However they are worded, all statements below give machine-learned estimates of the named method's results, not calculations or measurements. Some random noise has been added.

ML-predicted HSE06 | the H interstitial directly beside Te at a site normally held by N in β-Si3N4 (remark: all defects neutral) | defect-defect binding energy | -0.32 eV
Within the ML-predicted HSE06 approximation, the pair binding energy (energy of the isolated neutral defects minus that of the neutral pair) for the nearest-neighbour configuration of interstitial Na and Au occupying one Ga site in InGaAs2 (P-4m2) takes the value about 1.4 eV.
For reference, the ML-predicted HSE06 defect-pair binding energy (all species neutral, positive for attraction) for a complex of a single Fe adatom and the F-on-S substitution at nearest-neighbour separation in monolayer WS2 is 1.6 eV.
For an extra S atom between lattice sites immediately neighbouring the F interstitial in bixbyite Sc2O3 (remark: all defects neutral), the ML-predicted HSE06 defect-pair binding energy is 0.8 eV.
Q: What is the ML-predicted HSE06 binding energy (energy released when two neutral defects form a neutral pair) for a defect pair in θ-Al2O3 with Zn at a site normally held by Al next to Hf occupying one Al site? A: 5.2 eV.
For the F interstitial next to Na at an interstitial site in SiC (F-43m), we find the ML-predicted HSE06 pair binding strength (energy by which the neutral pair lies below its separate neutral constituents) to be about 2.47 eV.
We report the ML-predicted HSE06 binding energy (drop in energy from two distant neutral defects to one neutral pair) for a defect pair in 3C-SiC with interstitial Cl next to the Sb_Si substitutional defect as about 2.27 eV.
